ML estimates for possibly hypothetical materials (not first-principles results)

ML-rev-vdW-DF2 predicts that YBiS3 (R3m) has a formation energy per atom of -1.25 eV/atom. ML-r²SCAN+rVV10 gives C6H11NO4 (C2) a hole effective mass mh* of 6.6 m_e. ML-r2SCAN gives the (100) surface of Y2AuIn (Fm-3m) an E_vac − EF of 3.89 eV. ML-r2SCAN predicts that the (103) surface of PdZr2Ir2 (I4/mmm) has an E_vac − EF of 3.83 eV. ML-r²SCAN with HSE06 band edges predicts that a native Gd interstitial (Gd_i) in Gd2Pt2O7 (Fd-3m) (Δμ at the growth limit of lowest defect ΔHf) (remark: further charges may be stable) has an E_form (EF at midgap) of 6.55 eV. ML-r2SCAN predicts that crystalline Os3Au/a-ZrO2 (remark: a learned potential made the glass; this method failed a lab check) has an effective workfunction Φ_eff of 4.74 eV. ML-r2SCAN gives Al4InNiH4SO13 (P-1) a high-frequency dielectric constant of 3.04. ML-r²SCAN+rVV10 with HSE06 band edges gives the La(001)–rutile-type GeO2(100) interface an Ec − EF at the interface of -0.01 eV. ML-r²SCANh gives SrWHf2Ta4S12 (Pmm2) a formation energy per atom of -1.54 eV/atom. ML-r2SCAN predicts that BaY2Cr2Se4 (P1) has a plasma energy ħω_p of 1.18 eV. ML-r²SCAN+rVV10 predicts that the (101) surface of Er4As2O (I4/mmm) has a surface energy σ of 1.17 J/m². ML-r²SCAN+rVV10 predicts that the As_Al–Al_As double antisite in ordered AlAs0.5P0.5 (P-4m2) (charge: 0) has an energy cost of swapping two nearby atoms of 3.20 eV.